Surrogate-model predictions

Ag2F(10-10) on a PdF4(010) substrate
functional: estimated r²SCAN+rVV10
remark: this method failed a lab check: work of separation
work of separation: 2 J/m²

RuSb2(110) on an Er2O2Se(01-11) substrate
functional: estimated r²SCAN+rVV10
work of separation: 0.5 J/m²

Pt2Ge3(100) on a RbH(110) substrate
functional: estimated r²SCAN+rVV10
remark: this method failed a lab check: work of separation
work of separation: 1.3 J/m²

tetragonal GeO2(110) on a FeSe2(001) substrate
functional: estimated r²SCAN+rVV10
work of separation: 0.4 J/m²